Machine-learning estimates, not calculations

* theta-Al2O3, complex formed by the Cr interstitial and the H interstitial: ML-predicted HSE06 hybrid DFT (remark: shallow levels aren't counted) transition level below conduction band (+2/+1) 3.41 eV
* baddeleyite (ZrO2), complex formed by a Li atom occupying a Zr lattice site and an Y atom occupying a Zr lattice site: ML-predicted HSE06 hybrid DFT (remark: shallow levels aren't counted) transition level below conduction band (-2/-4) 3.15 eV
* wurtzite AlN (space group P63mc), Nb on Al's site next to interstitial Cr: estimated HSE06 hybrid DFT (remark: shallow levels aren't counted) transition level below conduction band (-1/-2) 0.13 eV
* 4H-SiC, complex formed by a Mg atom occupying a C lattice site and the Cl interstitial: ML-HSE06 hybrid DFT (remark: shallow levels aren't counted) transition level below conduction band (+1/0) 1.85 eV
* alpha-quartz GeO2 (space group P3121), F on O's site next to Sc on Ge's site: surrogate HSE06 hybrid DFT (remark: shallow levels aren't counted) transition level below conduction band (+1/0) 4.51 eV
* baddeleyite-type HfO2, complex formed by a W atom occupying a Hf lattice site and the Li interstitial: estimated HSE06 hybrid DFT (remark: shallow levels aren't counted) transition level below conduction band (+3/+2) 3.06 eV